Learned estimates of DFT results for materials that may not exist (not calculations).

uranyl(VI) iodate (No. 102) was studied in ML-r²SCAN, where its valence-band hole effective mass equals 5.4 m₀.